Machine-learning estimates, not calculations

the BaMoO<sub>3</sub> (100) (Pm-3m)/FeNi<sub>3</sub> (100) (Pm-3m) interface was studied in ML-r2SCAN+rVV10, where its interface separation energy equals 3.02 J/m^2.
Within ML-r2SCAN+rVV10, the ZrRh<sub>3</sub> (100) (Pm-3m)/Bi<sub>2</sub>S<sub>3</sub> (100) (Pnma) interface (remark: this method failed a lab check: work of separation) is found to have an interface separation energy of 2.48 J/m^2.
Within ML-r2SCAN+rVV10, the YGe<sub>3</sub> (010) (Cmcm)/LaGa<sub>2</sub> (10-12) (P6/mmm) interface is found to have an interface separation energy of 2.25 J/m^2.
Within ML-r2SCAN+rVV10, Fm-3m NbN(100) on P4/nmm NdOBr(001) (remark: this method failed a lab check: work of separation) is found to have an interface separation energy of 0.45 J/m^2.
Within ML-r2SCAN+rVV10, the PdSb<sub>2</sub> (100) (Pa-3)/SnSe<sub>2</sub> (0001) (P-3m1) interface (remark: this method failed a lab check: work of separation) is found to have an interface separation energy of 0.36 J/m^2.
the Bi<sub>2</sub>In<sub>4</sub>S<sub>9</sub> (100) (P2<sub>1</sub>/m)/AlAs (110) (F-43m) interface was studied in ML-r2SCAN+rVV10, where its interface separation energy equals 0.77 J/m^2.
Within ML-r2SCAN+rVV10, C2/c Li3TaO4(001) on I4/mcm KN3(001) is found to have an interface separation energy of 0.54 J/m^2.
Within ML-r2SCAN+rVV10, the B<sub>13</sub>C<sub>2</sub> (0001) (R-3m)/WSe<sub>2</sub> (0001) (P6<sub>3</sub>/mmc) interface (remark: this method failed a lab check: work of separation) is found to have an interface separation energy of 0.65 J/m^2.
Within ML-r2SCAN+rVV10, the ZrMo<sub>2</sub> (111) (Fd-3m)/Rh (111) (Fm-3m) interface is found to have an interface separation energy of 5.9 J/m^2.
the Bi<sub>2</sub>O<sub>3</sub> (10-1) (P2<sub>1</sub>/c)/BaO (100) (Fm-3m) interface was studied in ML-r2SCAN+rVV10, where its interface separation energy equals 0.61 J/m^2.
Pm-3m PrHg(111) on Fd-3m Ge(100) was studied in ML-r2SCAN+rVV10 (remark: this method failed a lab check: work of separation), where its interface separation energy equals 2.28 J/m^2.
the TiGa<sub>3</sub> (001) (I4/mmm)/GeTe (100) (Fm-3m) interface was studied in ML-r2SCAN+rVV10 (remark: this method failed a lab check: work of separation), where its interface separation energy equals 1.59 J/m^2.
I-42d AgAlSe2(101) on F-43m BAs(110) was studied in ML-r2SCAN+rVV10, where its interface separation energy equals 0.79 J/m^2.
Ag(111) on V-ended V3Si(111) (A15 structure) was studied in ML-r2SCAN+rVV10 (remark: this method has passed no lab check, and failed one on pairs that react), where its work of interfacial separation per unit area equals 2.55 J/m^2.
Within ML-r2SCAN+rVV10, the Cu<sub>6</sub>Sn<sub>5</sub> (100) (C2/c)/Sc<sub>2</sub>Te<sub>3</sub> (001) (Fddd) interface (remark: this method failed a lab check: work of separation) is found to have an interface separation energy of 0.87 J/m^2.
the Ti<sub>2</sub>C (100) (Fd-3m)/PaN (111) (Fm-3m) interface was studied in ML-r2SCAN+rVV10, where its interface separation energy equals 3.25 J/m^2.
Within ML-r2SCAN+rVV10, the SiO<sub>2</sub> (10-11) (P3<sub>2</sub>21)/Li<sub>2</sub>CN<sub>2</sub> (101) (I4/mmm) interface is found to have an interface separation energy of 2.04 J/m^2.
the MoO<sub>2</sub> (001) (P4<sub>2</sub>/mnm)/W<sub>2</sub>B (001) (I4/mcm) interface was studied in ML-r2SCAN+rVV10, where its interface separation energy equals 3.69 J/m^2.
Within ML-r2SCAN+rVV10, the TaB (010) (Cmcm)/SrGa<sub>4</sub> (112) (I4/mmm) interface is found to have an interface separation energy of 3.71 J/m^2.
Within ML-r2SCAN+rVV10, the ScSb (100) (Fm-3m)/PdAs<sub>2</sub> (100) (Pa-3) interface is found to have an interface separation energy of 1.4 J/m^2.
Within ML-r2SCAN+rVV10, the Sb<sub>2</sub>Te (0001) (P-3m1)/K<sub>3</sub>P (10-10) (P6<sub>3</sub>/mmc) interface (remark: this method failed a lab check: work of separation) is found to have an interface separation energy of 0.43 J/m^2.
P63/mmc Re(0001) on P4/mmm CoPt(101) was studied in ML-r2SCAN+rVV10, where its interface separation energy equals 5.16 J/m^2.
Within ML-r2SCAN+rVV10, Pt(111) on BaSO4(100) (baryte structure) (remark: this method failed a lab check: a work of adhesion's change between two substrates) is found to have a work of interfacial separation per unit area of 0.52 J/m^2.
Within ML-r2SCAN+rVV10, the BiOI (001) (P4/nmm)/FeSi (100) (P2<sub>1</sub>3) interface is found to have an interface separation energy of 0.6 J/m^2.
the Ru<sub>2</sub>Si (001) (Pnma)/Pt<sub>3</sub>Ge (211) (I4/mcm) interface was studied in ML-r2SCAN+rVV10, where its interface separation energy equals 3.77 J/m^2.
Within ML-r2SCAN+rVV10, the YB<sub>6</sub> (111) (Pm-3m)/TaN (10-10) (P-62m) interface is found to have an interface separation energy of 3.62 J/m^2.
the PdSi (111) (Pnma)/MgAg (110) (Pm-3m) interface was studied in ML-r2SCAN+rVV10, where its interface separation energy equals 2.16 J/m^2.
Within ML-r2SCAN+rVV10, the TmMg (100) (Pm-3m)/Bi<sub>2</sub>Te<sub>2</sub>Se (0001) (R-3m) interface (remark: this method failed a lab check: work of separation) is found to have an interface separation energy of 2.21 J/m^2.
I4/mcm CuAl2(110) on Cmcm ZrSi2(021) was studied in ML-r2SCAN+rVV10, where its interface separation energy equals 2.13 J/m^2.
Within ML-r2SCAN+rVV10, the Cu<sub>2</sub>GeTe<sub>3</sub> (010) (Imm2)/Ti<sub>8</sub>C<sub>5</sub> (01-15) (R-3m) interface is found to have an interface separation energy of 2.07 J/m^2.
Within ML-r2SCAN+rVV10, the TaGe<sub>2</sub> (0001) (P6<sub>2</sub>22)/Mo<sub>5</sub>Si<sub>3</sub> (110) (I4/mcm) interface is found to have an interface separation energy of 3.86 J/m^2.
Within ML-r2SCAN+rVV10, I4/mcm Zr2Si(101) on I4/mcm CoSn2(101) is found to have an interface separation energy of 3.1 J/m^2.